Approximate values from a learned model for possibly hypothetical materials (not first-principles results)

Compound, Theory, Density [g/cc]
Si₁₇.₂Al₁₃.₁Y₄.₅La₂.₆O₅₈.₉N₃.₈ glass, an ML model of a learned potential, 3.20